According to ML-r2SCAN+rVV10, AgBr(110) on top of K2SnCl6(100) has an interface dipole of 1.45 eV.